Estimated by a model fitted to DFT

1. Ta₂N(0001) on a hexagonal MoS₂(0001) substrate: ML-predicted r2SCAN+rVV10 (remark: this method failed a lab check: work of separation) work of separation 2.8 J/m²
2. NiSi(111) on a Dy(101̄0) substrate: ML-predicted r2SCAN+rVV10 work of separation 3.5 J/m²
3. Ru(101̄0) on a KYS₂(101̄4) substrate: ML-predicted r2SCAN+rVV10 (remark: this method failed a lab check: work of separation) work of separation 2 J/m²
4. Pm-3m ThRh3(110) on I4/mmm MoSi2(110): ML-predicted r2SCAN+rVV10 work of separation 4.74 J/m²
5. Ti₂AlN(0001) on an Ir₃Si(110) substrate: ML-predicted r2SCAN+rVV10 work of separation 6.53 J/m²
6. WSe₂(0001) on a Mg₃Nb₆O₁₁(0001) substrate: ML-predicted r2SCAN+rVV10 work of separation 0.84 J/m²
7. Mo₂GaC(101̄2) on a MoGe₂(001) substrate: ML-predicted r2SCAN+rVV10 work of separation 3.09 J/m²
8. FeAs₂(101) on an orthorhombic SrZrO₃(010) substrate: ML-predicted r2SCAN+rVV10 work of separation 1.13 J/m²
9. WSe₂(0001) on an AlAsO₄(0001) substrate: ML-predicted r2SCAN+rVV10 work of separation 0.32 J/m²
10. Fe₄N(100) on an YGe(001) substrate: ML-predicted r2SCAN+rVV10 work of separation 2.77 J/m²
11. Fd-3m LiGa(111) on P3121 BaZnO2(0001): ML-predicted r2SCAN+rVV10 (remark: this method failed a lab check: work of separation) work of separation 0.97 J/m²
12. NbPd₃(112) on an AlP(110) substrate: ML-predicted r2SCAN+rVV10 (remark: this method failed a lab check: work of separation) work of separation 2.43 J/m²
13. RuSb₂(110) on a KPrS₂(101̄4) substrate: ML-predicted r2SCAN+rVV10 work of separation 0.46 J/m²
14. Li₂S(111) on a RuAl₂(001) substrate: ML-predicted r2SCAN+rVV10 work of separation 0.57 J/m²
15. YScO₃(100) on an YPtSb(110) substrate: ML-predicted r2SCAN+rVV10 work of separation 1.25 J/m²
16. NdGa₂(0001) on a TiAl₃(112) substrate: ML-predicted r2SCAN+rVV10 work of separation 2.53 J/m²
17. CsAgO(100) on a FeAs₂(010) substrate: ML-predicted r2SCAN+rVV10 work of separation 0.8 J/m²
18. Pm-3m PrB6(111) on Cmcm Pd3Te2(021): ML-predicted r2SCAN+rVV10 work of separation 1.69 J/m²
19. Os(0001) on a Pt₂Te₃(0001) substrate: ML-predicted r2SCAN+rVV10 work of separation 1.8 J/m²
20. HfSi(210) with a Be(0001) overlayer: ML-predicted r2SCAN+rVV10 (remark: this method has passed no lab check, and failed one on pairs that react) work of separation 2.8 J/m²
21. R-3 Mo3Te4(10-11) on I4/mcm Ir3Si(101): ML-predicted r2SCAN+rVV10 work of separation 1.77 J/m²
22. C2/c Pd5B2(201) on Fm-3m HfO2(110): ML-predicted r2SCAN+rVV10 (remark: this method failed a lab check: work of separation) work of separation 1.49 J/m²
23. Ba₂Nb₅O₉(001) on a Nb₃Au(100) substrate: ML-predicted r2SCAN+rVV10 work of separation 2.09 J/m²
24. Na₃OCl(100) on a WSe₂(0001) substrate: ML-predicted r2SCAN+rVV10 work of separation 0.37 J/m²
25. Sr₂GeSe₄(100) on a MgTe₂O₅(001) substrate: ML-predicted r2SCAN+rVV10 work of separation 0.76 J/m²
26. Ni₂Ge(100) on a Nb₅Si₃(110) substrate: ML-predicted r2SCAN+rVV10 work of separation 4.04 J/m²
27. Fd-3m SrPd2(110) on F-43m GaN(110): ML-predicted r2SCAN+rVV10 (remark: this method failed a lab check: work of separation) work of separation 2.14 J/m²
28. CaCrO₄(100) on a CaPtO₃(010) substrate: ML-predicted r2SCAN+rVV10 work of separation 1.16 J/m²
29. LiPd(0001) on a ZrSi(001) substrate: ML-predicted r2SCAN+rVV10 work of separation 3.39 J/m²
30. Be(0001) on a LaZn(100) substrate: ML-predicted r2SCAN+rVV10 work of separation 2.59 J/m²
31. HfRu(110) on an YPt₃(110) substrate: ML-predicted r2SCAN+rVV10 work of separation 4.85 J/m²
32. I-42d AgGaTe2(103) on P63/mmc WS2(0001): ML-predicted r2SCAN+rVV10 work of separation 0.21 J/m²